Surrogate-model predictions

{"compound": "4H-silicon carbide", "space_group": "P63mc, #186", "system": "interstitial Mo (Mo(i)) diffusion, q=+4", "method": "ML-estimated r2SCAN", "migration barrier [eV]": 2.68}
{"compound": "monoclinic hafnia", "space_group": "P21/c, #14", "system": "Al substituting for Hf next to a native O interstitial", "method": "ML-estimated HSE06", "remark": "shallow levels aren't counted", "(+1/0) defect level above the top of the valence band [eV]": 1.38}